A machine-learned model estimated all of the following values to approximate the stated functional; they are not calculations or measurements. Some random noise has been added.

If ML-r2SCAN is used for the YGe/Si(001) interface with the Al interstitial (remark: an idealized interface), the resulting minimum segregation energy (interface minus semiconductor interior, at the most favourable site) is -2.1 eV.
For the nearest-neighbour configuration of one Ge atom in place of a host Sn atom and Re on the Sn sublattice in rutile SnO2 (remark: all defects neutral), the defect-pair binding energy at the ML-HSE06 level of theory is 0.3 eV.
Using ML-r2SCAN, we find that the segregation energy per atom (most stable interface position minus a position inside the semiconductor) for substitutional S at the Si(001) face beneath a layer of Rh2Ge (remark: an idealized interface) is about -2.5 eV.
Question: For interstitial Ta as a nearest neighbour of Pt substituting for Si in HfSiO4 (I41/amd) (remark: all defects neutral), what is the defect-defect binding energy in ML-HSE06? Answer: 9.9 eV.
ML-HSE06 neutral-pair binding energy (positive when the pair is more stable than its separate neutral parts) for Si on the Hf sublattice as a nearest neighbour of Co at an interstitial site in HfZrO4 (Pc): about 3.04 eV.
In the case of the first-neighbour pair formed by an extra Ni atom between lattice sites and the B_Si substitutional defect in silicon (remark: all defects neutral), the binding energy from ML-HSE06 is about 1.4 eV.
The ML-r2SCAN data give the relaxed work of separation for AgMg(110) on GaN(10-10) (wurtzite structure) with an amount of B equivalent to 1.17 ML where the two meet (remark: not checked against measurements) as 1.58 J/m².
Result for one As atom in place of a host Si atom at the buried interface of YSb (rock salt)-covered Si(001) (remark: an idealized interface), ML-r2SCAN level, minimum segregation energy (interface minus semiconductor interior, at the most favourable site): -1.9 eV.
Note that the ML-HSE06 pair binding strength (energy by which the neutral pair lies below its separate neutral constituents) for the Hf_i defect with the Y-on-Ge substitution as its nearest neighbour in SiGe, ordered as zinc blende (the real alloy is random) is 2.1 eV.
For the 1NN complex of substitutional Ba with one Al atom in an interstitial position in silicon, we find the ML-HSE06 defect binding energy (pair and separate parts all uncharged, positive means bound) to be 3.3 eV.
The table lists the ML-HSE06 association energy (energy released on pairing, with all species neutral) for a single Ta interstitial and one Bi atom in place of a host O atom in adjacent positions in the HfO2 (P21/c) lattice as 2.8 eV.
System: an interface holding 10.4 atoms/nm² of S between Ti(0001) and paratellurite-type TeO2(101) (remark: this method failed a lab check: a work of adhesion's change between two substrates); functional: ML-r2SCAN+rVV10; relaxed separation work (lower of the values for leaving the impurity on the film or on the substrate): 1.2 J/m2.
